Properties predicted by machine learning for real and hypothetical materials (not simulated directly):

crystal	space group	case	theory	remark	result
Zr2LiS3	P6_322	-	ML-r2SCAN+D4	-	estimated band gap 0.00 eV
a-HfO2–V3Ta interface	-	-	ML-r2SCAN	a learned potential made the glass	unrelaxed work of separation 3.60 J/m²
Ti2Cu3/In2AsP (110) stack	-	-	ML-r2SCAN with HSE06 band edges	this method failed a lab check	electron barrier -0.14 eV
La18Sr2Ba4S22O11	P2_1	-	ML-r2SCAN	-	mean lattice thermal conductivity with one isotope of each element at 300 K by the Boltzmann equation in r2SCAN 1.65 W/(m K)
YSrO	C2/m	-	ML-r2SCAN+rVV10	-	bulk modulus 31.1 GPa
melt-quenched amorphous Sn10Se75Te15	-	-	ML-r2SCAN+rVV10	a learned potential made the glass	formation energy 0.00 eV/atom
amorphous Ge39Sb30Se31	-	-	ML-r2SCAN+rVV10	a learned potential made the glass	Young's modulus 35.6 GPa
W2Ba3O9	R-3c	vanadium replacing tungsten	ML-HSE06	further charges may be stable	transition level above valence band (0/-1) 1.26 eV
Tl2RbCsB4Br16	R-3	-	ML-r2SCAN+rVV10	-	electron effective mass 2.16 m_e
NiB	Cmcm	(111) surface	an ML model of the study of adsorption in HSE06 (starting from r2SCAN's structures)	-	adsorption energy of H2O by HSE06 -0.54 eV
CrO3	Ama2	(010) surface, from the bulk band edges	ML-r2SCAN+rVV10	-	ionization potential 8.81 eV
TaNi2 (001) contact to Ga7Te10 (01-12)	-	-	ML-r2SCAN+rVV10 with HSE06 band edges	this method failed a lab check	electron barrier 0.86 eV
YGaAg2Se4	I-4	Mg(Ga)	ML-r2SCAN+rVV10 with HSE06 band edges	further charges may be stable	transition level above valence band (0/-1) 0.13 eV
TiAl/AlP (110) stack	-	-	ML-r2SCAN	-	interface energy 0.63 J/m²
Cd3Cu on amorphous ZrO2	-	-	ML-r2SCAN	a learned potential made the glass; this method failed a lab check	effective work function 3.92 eV
AlSb0.5625As0.4375/Al0.125In0.875As heterostructure, (001) orientation, at the in-plane lattice constant of Al0.9375Ga0.0625Sb	-	-	ML-HSE06 with spin–orbit coupling	this method failed a lab check	hole barrier from the first layer into the second 0.06 eV
Ga2BaH	P-3m1	-	ML-r2SCAN	-	shear modulus 31.0 GPa
ML ZrS2 on a Cu (111) electrode	-	-	ML-r2SCAN+rVV10 with HSE06 band edges	this method failed a lab check	electron barrier 0.33 eV
PtNb (11-20) surface	P-62m	-	ML-r2SCAN	-	work function 4.55 eV
TiLuNd3O8	P4_2/m	-	ML-r2SCAN	4f levels left out	estimated band gap 3.47 eV
ZnCs2GeS4	Fddd	neutral V(Cs), Cs-rich chemical potentials	ML-r2SCAN+rVV10	-	formation energy 4.43 eV
BaAg2SiTe4	I-4	-	ML-r2SCAN and r2SCAN+rVV10	-	electronic permittivity 8.4
a-Y0.7Ge0.3O1.65 gate dielectric on Si	-	-	ML-r2SCAN with hybrid band edges	a learned potential made the glass; this method failed a lab check	electron barrier 1.48 eV
Cu2Pd5Au6Hg2Cd12	C2/m	-	ML-r2SCAN	-	estimated band gap 0.00 eV